crystal	functional	density ρ [g/cc]
non-crystalline SiO2–TiO2–Sc2O3 (81.5 mol% SiO2, 12.7 mol% TiO2, 5.8 mol% Sc2O3)	an ML model of a learned potential	2.4
non-crystalline Ti0.69Si0.31O1.22N0.52	an ML model of a learned potential	3.8
non-crystalline Al2O3–SiO2–Sc2O3 (33.8 mol% Al2O3, 56.1 mol% SiO2, 10.1 mol% Sc2O3)	an ML model of a learned potential	2.7
amorphous Si96Mg4 oxynitride with 15% N	an ML model of a learned potential	2.4
non-crystalline SiO2–Y2O3 (91.9 mol% SiO2, 8.1 mol% Y2O3)	an ML model of a learned potential	2.6
non-crystalline Si0.47Ta0.37Ti0.16O1.35N0.55	an ML model of a learned potential	4.7
non-crystalline Ga20Si12Se68 (at.%)	an ML model of a learned potential	4.0
non-crystalline Si0.54Y0.39Ti0.07O1.38N0.28	an ML model of a learned potential	3.7
non-crystalline Ta2O5–Al2O3–SiO2–SrO (38.9 mol% Ta2O5, 19.8 mol% Al2O3, 31.7 mol% SiO2, 9.5 mol% SrO)	an ML model of a learned potential	5.1
non-crystalline Ge18As25Te53Se4 (at.%)	an ML model of a learned potential	5.2
non-crystalline SiO2–Y2O3–Al2O3–TiO2 (49.7 mol% SiO2, 19.5 mol% Y2O3, 14.8 mol% Al2O3, 16.1 mol% TiO2)	an ML model of a learned potential	3.5
non-crystalline Sc2O3–SiO2–La2O3 (33.8 mol% Sc2O3, 59.2 mol% SiO2, 7 mol% La2O3)	an ML model of a learned potential	3.5